Surrogate-model predictions

crystal; method; remark; work of separation [J/m2]
Cu3AsS4(110) with a NbB(010) overlayer; ML-predicted r²SCAN+rVV10; this method failed a lab check: work of separation; 3.08
NbRh3(100) with a LiPd(10-11) overlayer; ML-predicted r²SCAN+rVV10; -; 3.38